Estimates for ideal, clean interfaces

[ML-r2SCAN+rVV10] trigonal GeO2(10-10) with an orthorhombic SrCaSn(001) overlayer: work of separation = 2.55 J m⁻²
[ML-r2SCAN+rVV10] trigonal SnS2(0001) with a tetragonal In(110) overlayer (remark: this method failed a lab check: work of separation): work of separation = 0.43 J m⁻²
[ML-r2SCAN+rVV10] tetragonal Bi2O2Te(103) with a cubic Au(110) overlayer (remark: this method failed a lab check: work of separation): work of separation = 1.19 J m⁻²
[ML-r2SCAN+rVV10] cubic Rb2S(111) with a cubic FeNi3(111) overlayer (remark: this method failed a lab check: work of separation): work of separation = 0.4 J m⁻²
[ML-r2SCAN+rVV10] cubic YB12(110) with a cubic Pb(100) overlayer: work of separation = 1.47 J m⁻²
[ML-r2SCAN+rVV10] Cmcm BaPd(010) on Pm-3m TiTc(110): work of separation = 1.74 J m⁻²
[ML-r2SCAN+rVV10] Ti(0001) in contact with Si-terminated Mo3Si(110) (A15 structure) (remark: this method has passed no lab check, and failed one on pairs that react): work of separation = 4.66 J m⁻²
[ML-r2SCAN+rVV10] orthorhombic ZnO2H2(001) with a tetragonal TeO2(100) overlayer: work of separation = 0.69 J m⁻²
[ML-r2SCAN+rVV10] R3m NiS(10-11) on I4/mmm In(101): work of separation = 1.36 J m⁻²
[ML-r2SCAN+rVV10] tetragonal Sr4P2O(101) with a trigonal AlPO4(0001) overlayer: work of separation = 2.22 J m⁻²
[ML-r2SCAN+rVV10] Fm-3m NdSe(100) on Fm-3m AgBr(100) (remark: this method failed a lab check: work of separation): work of separation = 1.16 J m⁻²
[ML-r2SCAN+rVV10] rhombohedral Bi2Se3(0001) with an orthorhombic ScGe(010) overlayer (remark: this method failed a lab check: work of separation): work of separation = 0.98 J m⁻²
[ML-r2SCAN+rVV10] orthorhombic LaScO3(100) with a cubic RuAl(110) overlayer (remark: this method failed a lab check: work of separation): work of separation = 1.62 J m⁻²
[ML-r2SCAN+rVV10] monoclinic MnPS3(001) with a cubic Cu2O(111) overlayer: work of separation = 0.63 J m⁻²
[ML-r2SCAN+rVV10] rhombohedral SrCN2(01-12) with a tetragonal TaAs(103) overlayer (remark: this method failed a lab check: work of separation): work of separation = 0.65 J m⁻²
[ML-r2SCAN+rVV10] tetragonal ZrO2(001) with a cubic FeNi3(110) overlayer (remark: this method failed a lab check: work of separation): work of separation = 1.81 J m⁻²
[ML-r2SCAN+rVV10] Al3Sc(111) in contact with OsO2(110) (rutile structure) (remark: this method has passed no lab check, and failed one on pairs that react): work of separation = 3.47 J m⁻²
[ML-r2SCAN+rVV10] cubic ZrW2(110) with a hexagonal NiSb(10-10) overlayer: work of separation = 3.13 J m⁻²
[ML-r2SCAN+rVV10] orthorhombic PbZrO3(100) with a tetragonal HfH2(112) overlayer (remark: this method failed a lab check: work of separation): work of separation = 1.25 J m⁻²
[ML-r2SCAN+rVV10] tetragonal ZrSiSe(001) with a cubic Pt(100) overlayer: work of separation = 1.69 J m⁻²
[ML-r2SCAN+rVV10] cubic BaF2(110) with a cubic Mo(100) overlayer (remark: this method failed a lab check: work of separation): work of separation = 0.93 J m⁻²
[ML-r2SCAN+rVV10] rhombohedral Ba2BiSbO6(01-12) with a hexagonal VP(10-10) overlayer (remark: this method failed a lab check: work of separation): work of separation = 1.12 J m⁻²
[ML-r2SCAN+rVV10] Os(0001) on Y2Si2O7(111) (thortveitite structure) (remark: this method failed a lab check: a work of adhesion's change between two substrates): work of separation = 0.95 J m⁻²
[ML-r2SCAN+rVV10] orthorhombic PdGe(011) with a cubic Ac(111) overlayer: work of separation = 2.55 J m⁻²